Estimates, from a fitted model

For each compound: ML-estimated nanoindentation hardness [GPa]; ML-estimated shear modulus [GPa]; ML-estimated thermal conductivity k [W/(m K)]
P63/mmc Nb2AsB0.14C0.86, 6.2 120 24.3
Ta1.7P0.3O5, 9.5 61 2.75
Ti₀.₁W₀.₉B, 32.7 221 33.6
Co3Ge, 5.2 67 25.4
Ta₅SiB₂, 23.3 170 29.5
ScHoTaTiVC₅, 19.9 141 14.6
AlH₁.₈₈, 2.74 16.7 15.2
Fe₂O, 5.5 43.5 10.8
YbAg₂Sn₂, 2.16 17.6 26.8
BaS3Te, 1.45 15.7 0.79
GdB₂Ge₂, 7.4 70 23.4
CaZn₂Bi₂, 1.59 17.6 2.09
Ga2Pb2O7, 8.0 65 4.33
SrTlSnSe₃, 1.25 15.6 0.496
BiHg, 0.51 10.3 12.6
Hf₃TiC₄, 28.5 188 32.7
La₀.₀₈Gd₀.₉₂, 0.74 21.4 6.0
Cr₄GaN₃, 7.0 115 8.6
In1.37Sb0.55Ti0.4K0.6, 1.40 12.6 1.80
Pt₂LiB₂, 7.8 52 27.6
HPt, 3.71 51 45.2
ZrTi₂Ge₂Pd₂P₄, 6.6 66 5.4
VSi, 12.9 113 22.4
Mn₂AlO₂, 9.3 68 6.3